Machine-learning estimates for possibly hypothetical materials

Crystal  Space group  Method  Electronic dielectric constant
TlGeSe3  Cc  ML-r²SCAN and r²SCAN+rVV10  7.96